Rough figures, taken from calculations and perturbed at random

approximate HSE06 hybrid DFT gives a copper–carbon defect pair (Cu_i–C_Si) in Si (remark: the host may rearrange around C_Si–Cu_i(-1)) a binding energy (positive if they attract) (Fermi level at the conduction band's bottom) of 0.62 eV.

approximate r2SCAN meta-GGA gives diffusion of interstitial phosphorus in CdTe (charge state -1) (remark: In r2SCAN, at the highest saddle, a mostly filled level lies 0.28 eV above the host's conduction edge, so with that method's gap the defect may not hold this charge there) a migration barrier (in all three dimensions) of 0.47 eV.

approximate r2SCAN meta-GGA gives diffusion of interstitial nitrogen in rutile TiO2 (space group #136) (charge state +3) a migration barrier (in all three dimensions) of 1.1 eV.

approximate HSE06 hybrid DFT gives a titanium–magnesium defect pair (TiHf–MgHf) in monoclinic HfO2 (space group #14) (remark: the host may rearrange around Mg_Hf(+2)) a binding energy (positive if they attract) (Fermi level at the host's own trapped hole's level) of -0.17 eV.

approximate r2SCAN meta-GGA predicts that diffusion of interstitial vanadium in hexagonal La2O3 (space group #164) (charge state +5) (remark: The lowest form's or the saddle's largest moves, in the smaller cell and then in HSE06, add up to over 0.8 Å, so HSE06's value is less sure) has a migration barrier (within the (0 0 1) plane) of 1.06 eV.

approximate HSE06 hybrid DFT gives an oxygen–oxygen defect pair (O_i–O_i) in monoclinic ZrHfO4 (space group #7) (alloy with ordered site occupancy) (remark: O_i–O_i(-4) may not be converged) a binding energy (positive if they attract) (O_i(-2) + O_i(-2) → O_i–O_i(-4)) of 0.48 eV.

approximate HSE06 hybrid DFT predicts that a niobium–hafnium defect pair (NbZr–HfZr) in monoclinic ZrO2 has a binding energy (positive if they attract) (between neutral defects) of -0.02 eV.

approximate HSE06 hybrid DFT gives a nitrogen–nitrogen defect pair (NO–NO) in cubic Sc2O3 (remark: the host may rearrange around N_O–N_O(+4)) a transition level above valence band (+4/+3) of 0.38 eV.

approximate HSE06 hybrid DFT predicts that interstitial oxygen (O_i) in low quartz (SiO2) has a transition level above valence band (-1/-2) of 4.36 eV.

approximate HSE06 hybrid DFT predicts that a vacancy–boron defect pair (VO–BBe) in wurtzite BeO (remark: B_Be–v_O(-5) can rearrange into a lower defect; B_Be–v_O(-5) is lower with its parts further apart; some electrons of B_Be–v_O(-5) may be the host's own; B_Be–v_O(-5) may not be converged; B_Be–v_O can rearrange into a lower defect; B_Be(-4) can rearrange into a lower defect; B_Be(-4) may not be converged; some electrons of v_O(-4) may be the host's own; v_O(-4) has rearranged away from the named sites; v_O(-4) may not be converged; the host may rearrange around v_O(-4)) has a binding energy (positive if they attract) (Fermi level at the conduction band's bottom) of -1.87 eV.

approximate HSE06 hybrid DFT predicts that a zinc–aluminum defect pair (ZnGa–AlGa) in monoclinic Ga2O3 has a transition level above valence band (0/-1) of 0.94 eV.

approximate HSE06 hybrid DFT gives a gallium–carbon defect pair (GaIn–CO) in bixbyite In2O3 (space group #206) (remark: the host may rearrange around C_O(+4)) a binding energy (positive if they attract) (C_O(+4) + Ga_In(0) + e⁻ → C_O–Ga_In(+3)) of 1.83 eV.

approximate HSE06 hybrid DFT predicts that a vacancy–scandium defect pair (VGa–ScGa) in GaN (remark: Sc_Ga–v_Ga can rearrange into a lower defect) has a transition level above valence band (+1/0) of 0.74 eV.

approximate HSE06 hybrid DFT predicts that a vacancy–boron defect pair (VSi–BC) in 4H-SiC (space group #186) (remark: B_C–v_Si(-2) can rearrange into a lower defect; B_C–v_Si can rearrange into a lower defect; v_Si can rearrange into a lower defect) has a binding energy (positive if they attract) (B_C(-1) + v_Si(-1) → B_C–v_Si(-2)) of 0.18 eV.

approximate HSE06 hybrid DFT predicts that a vacancy–lithium defect pair (VN–LiAl) in AlN has a transition level above valence band (+1/0) of 2.29 eV.

approximate r2SCAN meta-GGA gives V_Mg-mediated Sn_Mg diffusion in MgO (charge state 0) a migration barrier (in all three dimensions) of 3.3 eV.

approximate HSE06 hybrid DFT gives Al on Ga's site next to interstitial F in InGaZnO4 (space group P2/m) (an ordered alloy) (remark: Al_Ga–F_i(+1) can rearrange into a lower defect; Al_Ga–F_i can rearrange into a lower defect; F_i(+1) can rearrange into a lower defect; F_i can rearrange into a lower defect) a binding energy (positive if they attract) (Al_Ga(0) + F_i(+1) → Al_Ga–F_i(+1)) of -0.19 eV.

approximate HSE06 hybrid DFT gives a fluorine–fluorine defect pair (FO–FO) in bixbyite Y2O3 a binding energy (positive if they attract) (F_O(-1) + F_O(0) → F_O–F_O(-1)) of 0.57 eV.

approximate HSE06 hybrid DFT predicts that Be on Ga's site next to interstitial Li in zinc-blende GaAs (space group F-43m) has a binding energy (positive if they attract) (Fermi level at the conduction band's bottom) of 0.24 eV.